# Properties predicted by machine learning for materials that may not exist

WNa2O4 [C2/m], (110) slab
functional: ML-r2SCAN+U
surface energy: 0.3 J/m²

Au4AcSi2 [P42/mnm]
functional: ML-r2SCAN
shear modulus: 32 GPa

SnFe2 [P-3m1], (10-12) slab
functional: ML-r2SCAN
work function: 4.4 eV

ZnS0.75Te0.25/AlSb on GaAs(001)
functional: ML-HSE06 with spin–orbit coupling
remark: this method failed a lab check
electron barrier from the first layer into the second: -0.1 eV

IrZrZnO6 [P-1], (011) slab, from the bulk band edges
functional: ML-HSE06
ionization energy: 7.6 eV

antimony(01-12) contact to monolayer α-In2Se3 (octahedral indium down)
functional: ML-r2SCAN+rVV10 with HSE06 band edges
remark: this method failed a lab check
electron barrier: -0.4 eV

Al2RhSm2 [C2/m]
functional: ML-r2SCAN
shear modulus: 29 GPa

Ca2P2S6 [P21/c], As on S's site
functional: ML-r2SCAN with HSE06 band edges
remark: further charges may be stable
transition level above valence band (0/-1): 1.8 eV

ScP5O14 [Pnma], H in an interstitial position
functional: ML-r2SCAN with HSE06 band edges
remark: further charges may be stable
transition level above valence band (+1/0): 4.3 eV

bilayer PbPS3
functional: ML-r2SCAN+rVV10
remark: this method failed a lab check
work of separation: 0.25 J/m²

SnHgAg2Te2S2 [C2]
functional: ML-HSE06+D3
predicted band gap: 0.8 eV

BiLu3S6 [Ia-3], Lu diffusion via vacancies, ion charge: 3, path: the easiest
functional: ML-HSE06 on a learned potential's paths
migration barrier: 1.5 eV

amorphous As27Si28Te45
functional: ML-r2SCAN+rVV10
remark: a learned potential made the glass
density: 4.5 g/cm³

Cu6Sr2Si3 [P-62m]
functional: ML-r2SCAN
shear modulus: 38 GPa

Li3Nb3InGa10N17 [C2/m], Li and Ga on each other's sites, charge: 0
functional: ML-r2SCAN
energy to exchange two nearby atoms: 0.7 eV

CoNi on amorphous HfO2
functional: ML-r2SCAN
remark: a learned potential made the glass; this method failed a lab check
effective work function: 4.3 eV

AlCd2BiO6 [P21/c]
functional: ML-r2SCAN
shear modulus: 79 GPa

a-Ge0.52Zr0.44Ta0.04
functional: ML-r2SCAN
remark: a learned potential made the glass; the modulus is about 15% above a fully relaxed glass's
Young's modulus: 106 GPa

lead(111)/scheelite-type YLF(101)
functional: ML-r2SCAN+rVV10
remark: this method failed a lab check
work of separation: 0.3 J/m²

In5AgS8 [C2], temperature: 300
functional: ML-r2SCAN+rVV10
mean lattice thermal conductivity with one isotope of each element at 300 K by the Boltzmann equation in r2SCAN: 2.1 W/(m K)

α-Ta, dilute limit of Ru doping
functional: ML-r2SCAN
heat of solution from its element: -1.3 eV

AlBa3Ge4BO14 [P321], temperature: 300
functional: ML-r2SCAN
mean lattice thermal conductivity with one isotope of each element at 300 K by the Boltzmann equation in r2SCAN: 4 W/(m K)

SnSe2O6 [P-3]
functional: ML-r2SCAN+rVV10
electron effective mass: 0.7 electron masses

Cs3S4 [Fd-3m], (100) slab
functional: an ML model of the study of adsorption in HSE06+D4 (starting from r2SCAN's structures)
adsorption energy of CO by HSE06+D4: -0.5 eV